Estimates, from a fitted model

For each compound: ML-estimated Debye temperature [K]; ML-estimated volume per atom [Å³]
BaAg2SiSe4 178, 25.8
PdSnPt2 273, 15.72
ScCo0.45Pd2.55 317, 15.30
Ga23.13Si22.87Sr8 363, 21.5
MoIRh 173, 22.0
Sr8Al8Fe3 263, 27.0
Ta2Fe2O7 (Fd-3m, no. 227) 434, 11.48
BaLaAgAs2 235, 27.7